Estimates, from a fitted model

# ML-estimated coefficient of thermal conductivity [W/m·K]; ML-estimated bulk modulus [GPa]; ML-estimated energy of formation [eV/atom]; ML-estimated Vickers hardness H_V [gigapascals]
NdFeSeO₆ | 4.14, 130, -2.00, 6.3
Gd₂NF₃ | 3.11, 120, -3.55, 6.7
HgCS₃ | 1.05, 20, -0.03, 1.1
Tb6FeAgS11 | 1.44, 77, -1.95, 3.9
HfNiSb | 11.0, 130, -0.67, 5.2
CaDy₂O₄ | 2.12, 120, -3.71, 7.0
ZrTeO | 4.67, 45, -2.36, 4.0
Zn3Te | 12.5, 47, -0.21, 1.4
TiRhGe (Pnma) | 5.5, 180, -0.81, 7.0
RbAg₂Br₃ | 0.239, 14, -1.00, 0.28
Bi₁.₈₅Sb₀.₁₅Se₀.₉₈S₀.₇₄Te₁.₂₂ | 0.56, 41, -0.25, 0.9
K₃LaSb₂ | 1.06, 21, -0.77, 1.2
NaBSO | 2.68, 26, -1.76, 2.2
NaPrSeO | 2.60, 58, -2.52, 2.8
BN0.85Ni0.15 | 29.5, 180, -1.00, 28
InAgTe₃Se₃ | 0.62, 29, -0.20, 1.1
Al₅Fe₃O₁₂ (Ia-3d) | 9.1, 200, -2.79, 15
Cs₄CaI₆ | 0.496, 11, -1.82, 0.40
Ca₂S | 27.5, 42, -1.64, 1.3
LiAlS2 | 10.4, 50, -1.50, 2.8
Na0.08Zr0.92O2 (I41/amd) | 4.27, 180, -3.71, 11
SnSe3 | 1.53, 27, -0.36, 1.1
In0.86Al0.14As | 6.8, 62, -0.33, 4.0
KTbO₂ | 4.68, 90, -3.04, 4.0
Ge₀.₈Mg₀.₂ | 13.3, 60, -0.04, 4.1
Ba₃Mg₁₂Ti₅O₂₅ | 2.65, 110, -3.19, 9
LiClO3 (P63) | 1.70, 27, -0.78, 1.6
Rb5Li2Sm3O8 | 0.97, 55, -2.53, 3.1
strontium nitride (Sr₃N₂) (C2/m) | 2.25, 60, -0.71, 3.4
Hf0.92Se0.4S0.6 | 11.2, 140, -1.52, 6.2
YPPd (F-43m) | 2.98, 120, -1.36, 5.6
CuCr₀.₆₃Sn₁.₃₇S₄ | 1.09, 67, -0.60, 3.0